Every entry in this file is a machine-learned estimate of what the listed functional would return, not a calculated or measured result. Some random noise has been added.

In ML-predicted DFT (r2SCAN), the impurity-modified work of separation associated with Ag(001) on Pd2Si(11-21) with O at a dose of 9.4e14 cm^-2 where the two meet (remark: not checked against measurements) is 1.3 J m-2.
The entry for Bi(0001)/MoO2(-101) with 3.0 atoms/nm² of S between film and substrate (remark: this method has passed no lab check, and failed one on pairs that react) records the ML-predicted r²SCAN+rVV10 relaxed separation work as 0.3 J m-2.
With the ML-predicted r²SCAN+rVV10 functional, the relaxed work of adhesion for TiN(001) on α-cristobalite-type SiO2(001) with S at 0.10 monolayer coverage where the two meet (remark: this method failed a lab check: a work of adhesion's change between two substrates) works out to 1.36 J m-2.
In the case of Ag(001) on Sr-terminated SrHfO3(010) with a sheet density of 1.2e15 C atoms per cm² between them (remark: not checked against measurements), the relaxed separation work (lower of the values for leaving the impurity on the film or on the substrate) from ML-predicted DFT (r2SCAN) is 0.81 J m-2.
For an interface holding 8.0e14 atoms/cm² of Cr between Nb(110) and Ta2C(01-11) (remark: not checked against measurements), ML-predicted DFT (r2SCAN) gives the relaxed adhesion energy (work per area to split the interface, minimized over which surface keeps the impurity) as about 4.2 J m-2.
Our ML-predicted r²SCAN+rVV10 estimate of the separation energy per unit area (after relaxation, impurity kept on the side that minimizes the energy) for Ti(0001) bonded to Ti-terminated Ti5Si3(10-11) with H at a coverage of 0.59 ML in between (remark: this method has passed no lab check, and failed one on pairs that react) is 3.40 J m-2.
The ML-predicted r²SCAN+rVV10 relaxed separation work (lower of the values for leaving the impurity on the film or on the substrate) for the Pb(001)/WSi2(110) interface after the addition of 5.0 atoms/nm² of H (remark: this method has passed no lab check, and failed one on pairs that react) is 0.9 J m-2.
Evaluating the relaxed separation energy per unit area for the Sr(001)/Ti-terminated Ti5Si3(0001) boundary decorated with 5.6 atoms/nm² of Si (remark: this method has passed no lab check, and failed one on pairs that react) with ML-predicted r²SCAN+rVV10 gives 1.9 J m-2.
Modelling the Au(001)/OsO2(110) interface after the addition of O at 11.2 atoms per nm² (remark: not checked against measurements) with ML-predicted DFT (r2SCAN), one finds that the work of separation (relaxed, with the impurity staying on whichever surface gives the lower energy) is 0.6 J m-2.
With ML-predicted DFT (r2SCAN), the relaxed interfacial work of separation for a layer of Sn(100) on a substrate of HfN(001) with 8.9 atoms of Mn per square nanometre sandwiched between them (remark: not checked against measurements) is 3.0 J m-2.
In the ML-predicted r²SCAN+rVV10 description of Sb(0001) on Re-terminated ReB2(0001) with 13.8 atoms of C per square nanometre between them (remark: this method has passed no lab check, and failed one on pairs that react), the impurity-modified work of separation is 0.8 J m-2.
This section concerns an interface holding F at a coverage of 1.38 ML between Ga(010) and CoSi(001) (remark: not checked against measurements), whose relaxed adhesion energy (work per area to split the interface, minimized over which surface keeps the impurity) in ML-predicted DFT (r2SCAN) is 1.0 J m-2.
The short answer is that the ML-predicted DFT (r2SCAN) impurity-modified work of separation for Ag(001) on β-gallia-type Ga2O3(100) with Cl at a dose of 2.8e14 cm^-2 between them (remark: not checked against measurements) is 0.1 J m-2.
Checked the ML-predicted r²SCAN+rVV10 relaxed work of separation (impurity left on the energetically preferred surface) for the Co(0001)/La2SiO5(100) stack with 4.8e14 C atoms per square centimetre between the layers (remark: this method failed a lab check: a work of adhesion's change between two substrates) and got 0.9 J m-2.
Estimated separation energy per unit area (after relaxation, impurity kept on the side that minimizes the energy) for the interface between Sb(0001) and CoSi2(111) containing F at 0.86 monolayer coverage (remark: this method has passed no lab check, and failed one on pairs that react) (ML-predicted r²SCAN+rVV10): about 0.48 J m-2.
The ML-predicted DFT (r2SCAN) number for the interfacial work of separation (both surfaces relaxed, impurity retained by the one that binds it more strongly) of a layer of Ag(111) on a substrate of IrO2(100) with C at 0.30 monolayer coverage sandwiched between them (remark: not checked against measurements) is 0.56 J m-2.
Property: film-substrate work of separation (including relaxation, with the impurity remaining on the surface where it is more stable); system: the Cr(110)/YSi(111) interface after the addition of F at 7.4 atoms per nm² (remark: this method has passed no lab check, and failed one on pairs that react); ML-predicted r²SCAN+rVV10 value: 1.9 J m-2.
